{"formula": "CaThN2", "sg": "P4/nmm", "xc": "ML-r²SCAN", "predicted bandgap volume deformation potential αV [eV]": 3.3}
{"formula": "rhombohedral CsTl2YF6", "sg": "R-3, No. 148", "xc": "ML-r²SCAN", "predicted bandgap volume deformation potential αV [eV]": 1.4}